Surrogate-model predictions

Crystal, Theory, Remark, Interfacial work of separation [J/m^2]
Ti (101̄1) (P6₃/mmc)/RbTbSe₂ (101̄1) (R3̄m), estimated r²SCAN+rVV10, this method failed a lab check: work of separation, 1.48
GeO₂ (110) (P4₂/mnm)/Pb₂OClF (001) (Cmme), estimated r²SCAN+rVV10, -, 0.96